Task: estimate the ML model of a dielectric-dependent hybrid with spin–orbit coupling result for β-Al1.5In0.25Ga0.25O3/β-AlIn0.5Ga0.5O3 on β-AlGaO3(−201) (remark: this method failed a lab check).
Answer: electron barrier from the first layer into the second -0.79 eV

Q: What does an ML model of a dielectric-dependent hybrid with spin–orbit coupling give for the interface of β-AlGaO3 with β-AlInxGa1−xO3 (x = 0.25), coherently strained to (010)-oriented β-AlGaO3 (remark: this method failed a lab check)?
A: The electron barrier from the first layer into the second is -0.57 eV.

Q: What does an ML model of a dielectric-dependent hybrid with spin–orbit coupling give for the interface of β-(AlxIn1−x)2O3 (x = 0.75) with β-Lu2O3, coherently strained to (010)-oriented β-Al0.5Ga1.5O3 (remark: this method failed a lab check)?
A: The electron barrier from the first layer into the second is 0.95 eV.

Q: What does an ML model of a dielectric-dependent hybrid with spin–orbit coupling give for the interface of PbHfxTi1−xO3 (x = 0.25) with Sr0.5Pb0.5Hf0.25Ti0.75O3, coherently strained to (001)-oriented KNbO3 (remark: this method failed a lab check)?
A: The electron barrier from the first layer into the second is 0.15 eV.

Task: estimate the ML model of a dielectric-dependent hybrid with spin–orbit coupling result for β-AlGaO3/β-Al0.75In0.25GaO3 on β-In0.5Ga1.5O3(−201) (remark: this method failed a lab check).
Answer: electron barrier from the first layer into the second -0.22 eV

Q: What does an ML model of a dielectric-dependent hybrid with spin–orbit coupling give for SrHf0.75Ti0.25O3/Ba0.5Sr0.5ZrO3 on LaAl0.5Y0.5O3(001) (remark: this method failed a lab check)?
A: The electron barrier from the first layer into the second is 0.48 eV.

Q: What does an ML model of a dielectric-dependent hybrid with spin–orbit coupling give for the interface of SrHfxSn1−xO3 (x = 0.5) with LaxBi1−xLuO3 (x = 0.5), coherently strained to (001)-oriented KNbO3 (remark: this method failed a lab check)?
A: The electron barrier from the first layer into the second is -1.25 eV.

Task: estimate the ML model of a dielectric-dependent hybrid with spin–orbit coupling result for the interface of β-Ga2O3 with β-AlGaO3, coherently strained to (001)-oriented β-Al1.25Ga0.75O3 (remark: this method failed a lab check).
Answer: electron barrier from the first layer into the second 1.03 eV